formula & symmetry & system & theory & result \\
\hline
intermetallic Sc$_6$Ni$_2$Al & No. 71 & (101) surface plane & ML-r2SCAN & surface formation energy 1.4 J m-2 \\
sodium cobalt tin sulfide (Na$_2$CoSnS$_4$) & No. 70 & - & ML-r2SCAN+rVV10 & heat of formation -0.8 eV per atom \\
Mg2Zn4In7Ag5 & Pmmm & - & ML-r2SCAN & heat of formation 0.0 eV per atom \\
Sr in Cu at 400 K & - & - & ML-r2SCAN & grain boundary segregation free energy -2.0 eV \\